* Li2Y6CuSn8Pb4Au3 in P-6m2: ML-r2SCAN meta-GGA lowest plasmon 13.2 eV
* Rh5Ta3Pt9 in P-62m, no. 189: ML-r2SCAN meta-GGA lowest plasmon 15.3 eV
* La3RhS4 in Cmmm: ML-r2SCAN meta-GGA lowest plasmon 13.6 eV
* Hf2PtAl3 in P63/mmc: ML-r2SCAN meta-GGA lowest plasmon 18.2 eV
* Nb2NiAg in P4/mmm: ML-r2SCAN meta-GGA lowest plasmon 13.2 eV
* Ta2Si4Ni4Pb in Aea2, no. 41: ML-r2SCAN meta-GGA lowest plasmon 19.2 eV
* SmReGe2 in Pnma, no. 62: ML-r2SCAN meta-GGA lowest plasmon 17.4 eV
* Al9Fe2Ac in Ama2, no. 40: ML-r2SCAN meta-GGA lowest plasmon 15.3 eV
* ZnIrRhNb in I-4m2, no. 119: ML-r2SCAN meta-GGA lowest plasmon 14.7 eV
* Pd2Ni5CuZn2Hf4 in P-6m2, no. 187: ML-r2SCAN meta-GGA lowest plasmon 13.8 eV
* CoFeTi12O4 in P-3m1, no. 164: ML-r2SCAN meta-GGA lowest plasmon 13.5 eV
* Zr7Bi8P7 in C2/m: ML-r2SCAN meta-GGA lowest plasmon 17.3 eV
* RhLaGe2 in Pnma, no. 62: ML-r2SCAN meta-GGA lowest plasmon 14.7 eV
* Ga2Pt2MgCa in P-3m1, no. 164: ML-r2SCAN meta-GGA lowest plasmon 13.7 eV
* Ni17Nb7Ge2B7 in P4mm, no. 99: ML-r2SCAN meta-GGA lowest plasmon 20.2 eV
* Ga6Ni6Nb in Immm, no. 71: ML-r2SCAN meta-GGA lowest plasmon 16.9 eV
* PdIrNbCa in F-43m, no. 216: ML-r2SCAN meta-GGA lowest plasmon 12.2 eV
* Cr4MgYSb2 in R-3m, no. 166: ML-r2SCAN meta-GGA lowest plasmon 15.8 eV
* In3Ir2Sr in Cmcm, no. 63: ML-r2SCAN meta-GGA lowest plasmon 12.1 eV
* BaCuZn2 in Cmcm: ML-r2SCAN meta-GGA lowest plasmon 9.6 eV
* Pd4ScCa in F-43m, no. 216: ML-r2SCAN meta-GGA lowest plasmon 7.9 eV
* Sn2PbRh3 in P-62m, no. 189: ML-r2SCAN meta-GGA lowest plasmon 14.9 eV
* CaZn4 in I4/m: ML-r2SCAN meta-GGA lowest plasmon 11.6 eV
* Hf3Nb2Si6Mo12Rh3 in Immm: ML-r2SCAN meta-GGA lowest plasmon 21.3 eV